These calculated values have been blurred a little, so none is exact

Crystal & Space group & Case & Functional & Remark & Result \\
\hline
diamond (carbon) & - & substitutional S neighboring a vacancy (S$_\text{C}$–Va$_\text{C}$) & approximate DFT-HSE06 & - & association energy for S$_\text{C}^{+}$ + Va$_\text{C}^{-}$ ⇌ (S$_\text{C}$–Va$_\text{C}$)$^{0}$ (energy released on pairing) 9.56 eV \\
alpha-SnO & P4/nmm & interstitial H next to interstitial H & approximate DFT-HSE06 & - & association energy for Fermi level in the middle of the gap (energy released on pairing) 0.73 eV \\
α-alumina & R-3c, #167 & C-on-O substitution neighboring a Ti-on-Al substitution (C$_\text{O}$–Ti$_\text{Al}$) & approximate DFT-HSE06 & C_O–Ti_Al(-3) has rearranged away from the named sites & association energy for Fermi level at the conduction band minimum (energy released on pairing) -1.04 eV \\
CuAu-I ordered GaInAs$_2$ & - & S-on-As substitution neighboring a vacant In site (S$_\text{As}$–Va$_\text{In}$), an ordered alloy & approximate DFT-HSE06 & v_In can rearrange into a lower defect & association energy for S$_\text{As}^{+}$ + Va$_\text{In}^{-}$ ⇌ (S$_\text{As}$–Va$_\text{In}$)$^{0}$ (energy released on pairing) 0.76 eV \\
orthorhombic HfO$_2$ (hafnium oxide) & Pca2$_1$, #29 & F-on-O substitution neighboring a N-on-O substitution (F$_\text{O}$–N$_\text{O}$) & approximate DFT-HSE06 & the host may rearrange around F_O–N_O(+6); F_O–N_O(+6) may not be converged; the host may rearrange around N_O(+5); N_O(+5) may not be converged & association energy for F$_\text{O}^{+}$ + N$_\text{O}^{5+}$ ⇌ (F$_\text{O}$–N$_\text{O}$)$^{6+}$ (energy released on pairing) -0.64 eV \\
4H-silicon carbide & - & S-on-C substitution neighboring a vacant Si site (S$_\text{C}$–Va$_\text{Si}$) & approximate DFT-HSE06 & S_C–v_Si can rearrange into a lower defect; v_Si can rearrange into a lower defect & association energy for S$_\text{C}^{2+}$ + Va$_\text{Si}^{2-}$ ⇌ (S$_\text{C}$–Va$_\text{Si}$)$^{0}$ (energy released on pairing) 4.24 eV \\
wurtzite aluminum nitride & P6$_3$mc, #186 & Zn-on-Al substitution neighboring a H interstitial (Zn$_\text{Al}$–H$_\text{i}$) & approximate DFT-HSE06 & - & association energy for neutral defects (energy released on pairing) 4.38 eV \\
orthorhombic Si$_2$N$_2$O (disilicon dinitride oxide) & Cmc2$_1$, #36 & F-on-O substitution neighboring a H interstitial (F$_\text{O}$–H$_\text{i}$) & approximate DFT-HSE06 & - & association energy for F$_\text{O}^{-}$ + H$_\text{i}^{-}$ ⇌ (F$_\text{O}$–H$_\text{i}$)$^{2-}$ (energy released on pairing) 0.25 eV \\
hexagonal lanthanum oxide & P-3m1, #164 & Al-on-La substitution neighboring an O interstitial (Al$_\text{La}$–O$_\text{i}$) & approximate DFT-HSE06 & - & association energy for Al$_\text{La}^{+}$ + O$_\text{i}^{0}$ ⇌ (Al$_\text{La}$–O$_\text{i}$)$^{+}$ (energy released on pairing) 0.64 eV \\
β-gallium oxide & C2/m, #12 & Sn-on-Ga substitution neighboring a vacant Ga site (Sn$_\text{Ga}$–Va$_\text{Ga}$) & approximate DFT-HSE06 & Sn_Ga–v_Ga can rearrange into a lower defect; v_Ga can rearrange into a lower defect & association energy for Sn$_\text{Ga}^{+}$ + Va$_\text{Ga}^{3-}$ ⇌ (Sn$_\text{Ga}$–Va$_\text{Ga}$)$^{2-}$ (energy released on pairing) 1.83 eV \\
wurtzite GaN & P63mc & Ca on Ga's site next to F on N's site & approximate DFT-HSE06 & - & association energy for Fermi level at the valence band maximum (energy released on pairing) 1.47 eV \\
baddeleyite (zirconia) & - & Ge-on-Zr substitution neighboring a Nb-on-Zr substitution (Ge$_\text{Zr}$–Nb$_\text{Zr}$) & approximate DFT-HSE06 & - & association energy for Ge$_\text{Zr}^{2-}$ + Nb$_\text{Zr}^{+}$ ⇌ (Ge$_\text{Zr}$–Nb$_\text{Zr}$)$^{-}$ (energy released on pairing) 0.61 eV \\
HfZrO4 & Pc & Sr on Hf's site next to Y on Hf's site, an ordered alloy & approximate DFT-HSE06 & - & association energy for Sr$_\text{Hf}^{0}$ + Y$_\text{Hf}^{-}$ ⇌ (Sr$_\text{Hf}$–Y$_\text{Hf}$)$^{-}$ (energy released on pairing) -0.45 eV \\
bixbyite indium oxide & Ia-3, #206 & O interstitial neighboring an O interstitial (O$_\text{i}$–O$_\text{i}$) & approximate DFT-HSE06 & - & association energy for Fermi level at the host's own trapped hole's level (energy released on pairing) -1.28 eV \\
diamond cubic Si & Fd-3m & Pt on Si's site next to Sb on Si's site & approximate DFT-HSE06 & - & association energy for Pt$_\text{Si}^{0}$ + Sb$_\text{Si}^{+}$ ⇌ (Pt$_\text{Si}$–Sb$_\text{Si}$)$^{+}$ (energy released on pairing) 0.33 eV \\
rhombohedral lanthanum aluminate & R-3c, #167 & Mg-on-Al substitution neighboring a H interstitial (Mg$_\text{Al}$–H$_\text{i}$) & approximate DFT-HSE06 & - & association energy for Fermi level at the conduction band minimum (energy released on pairing) 0.01 eV \\
hexagonal boron nitride & - & Mg-on-B substitution neighboring a vacant N site (Mg$_\text{B}$–Va$_\text{N}$) & approximate DFT-HSE06 & - & association energy for Mg$_\text{B}^{-}$ + Va$_\text{N}^{0}$ ⇌ (Mg$_\text{B}$–Va$_\text{N}$)$^{-}$ (energy released on pairing) 3.82 eV \\
zinc-blende ZnS & F-43m, #216 & Ag-on-Zn substitution neighboring a vacant Zn site (Ag$_\text{Zn}$–Va$_\text{Zn}$) & approximate DFT-HSE06 & Ag_Zn–v_Zn can rearrange into a lower defect & association energy for Ag$_\text{Zn}^{-}$ + Va$_\text{Zn}^{0}$ ⇌ (Ag$_\text{Zn}$–Va$_\text{Zn}$)$^{-}$ (energy released on pairing) 0.79 eV \\
cubic zinc selenide & - & Al-on-Zn substitution neighboring a vacant Zn site (Al$_\text{Zn}$–Va$_\text{Zn}$) & approximate DFT-HSE06 & - & association energy for Al$_\text{Zn}^{+}$ + Va$_\text{Zn}^{2-}$ ⇌ (Al$_\text{Zn}$–Va$_\text{Zn}$)$^{-}$ (energy released on pairing) 0.87 eV \\
tetragonal strontium titanate & I4/mcm, #140 & La-on-Sr substitution neighboring a vacant Sr site (La$_\text{Sr}$–Va$_\text{Sr}$) & approximate DFT-HSE06 & sensitive to the host's soft mode; the perfect host can distort, which the reference lacks; the host may rearrange around v_Sr(0) & association energy for neutral defects (energy released on pairing) 2.65 eV \\
zinc-blende cadmium telluride & F-43m, #216 & vacant Te site neighboring a H interstitial (Va$_\text{Te}$–H$_\text{i}$) & approximate DFT-HSE06 & - & association energy for Va$_\text{Te}^{0}$ + H$_\text{i}^{+}$ ⇌ (Va$_\text{Te}$–H$_\text{i}$)$^{+}$ (energy released on pairing) 1.59 eV \\
2H-MoS2 & P63/mmc & F on S's site next to interstitial H & approximate DFT-HSE06 & - & association energy for F$_\text{S}^{0}$ + H$_\text{i}^{-}$ ⇌ (F$_\text{S}$–H$_\text{i}$)$^{-}$ (energy released on pairing) 1.14 eV \\
rutile tin dioxide & P4$_2$/mnm, #136 & Zn-on-Sn substitution neighboring a Zn-on-Sn substitution (Zn$_\text{Sn}$–Zn$_\text{Sn}$) & approximate DFT-HSE06 & the host may rearrange around Zn_Sn–Zn_Sn(0) & association energy for Zn$_\text{Sn}^{0}$ + Zn$_\text{Sn}^{0}$ ⇌ (Zn$_\text{Sn}$–Zn$_\text{Sn}$)$^{0}$ (energy released on pairing) 2.07 eV \\
bixbyite scandium oxide & - & F-on-O substitution neighboring a H interstitial (F$_\text{O}$–H$_\text{i}$) & approximate DFT-HSE06 & - & association energy for F$_\text{O}^{+}$ + H$_\text{i}^{-}$ ⇌ (F$_\text{O}$–H$_\text{i}$)$^{0}$ (energy released on pairing) 0.24 eV \\
zinc-blende GaAs & F-43m & N on As's site next to Zn on Ga's site & approximate DFT-HSE06 & - & association energy for neutral defects (energy released on pairing) 0.17 eV \\
C-type yttrium oxide & - & Ca-on-Y substitution neighboring a vacant Y site (Ca$_\text{Y}$–Va$_\text{Y}$) & approximate DFT-HSE06 & the host may rearrange around Ca_Y–v_Y(0) & association energy for neutral defects (energy released on pairing) 1.2 eV \\
α-quartz GeO2 & P3121 & vacancy of O next to a vacancy of O & approximate DFT-HSE06 & v_O–v_O(+2) may not be converged & association energy for Va$_\text{O}^{0}$ + Va$_\text{O}^{2+}$ ⇌ (Va$_\text{O}$–Va$_\text{O}$)$^{2+}$ (energy released on pairing) 0.52 eV \\
ZB indium phosphide & - & N-on-P substitution neighboring a P-on-In antisite defect (N$_\text{P}$–P$_\text{In}$) & approximate DFT-HSE06 & - & association energy for N$_\text{P}^{0}$ + P$_\text{In}^{2+}$ ⇌ (N$_\text{P}$–P$_\text{In}$)$^{2+}$ (energy released on pairing) -0.09 eV \\
beta-silicon nitride & - & O-on-N substitution neighboring a H interstitial (O$_\text{N}$–H$_\text{i}$) & approximate DFT-HSE06 & the host may rearrange around O_N–H_i(0); the host may rearrange around O_N(0) & association energy for neutral defects (energy released on pairing) 3.85 eV \\
α-quartz SiO2 & P3221 & Sn on Si's site next to Sn on Si's site & approximate DFT-HSE06 & - & association energy for Sn$_\text{Si}^{0}$ + Sn$_\text{Si}^{0}$ ⇌ (Sn$_\text{Si}$–Sn$_\text{Si}$)$^{0}$ (energy released on pairing) -0.29 eV \\
ZrSiO4 & I41/amd & Al on Si's site next to La on Zr's site & approximate DFT-HSE06 & Al_Si–La_Zr(+2) can rearrange into a lower defect; the host may rearrange around Al_Si–La_Zr(+2) & association energy for Al$_\text{Si}^{+}$ + La$_\text{Zr}^{+}$ ⇌ (Al$_\text{Si}$–La$_\text{Zr}$)$^{2+}$ (energy released on pairing) 0.29 eV \\